Predictions of a model fitted to DFT

CsLaTe2Rh2 (P4mm) by ML-r2SCAN+rVV10 (remark: without LO-TO splitting) -> highest Γ-point phonon frequency 184 cm^-1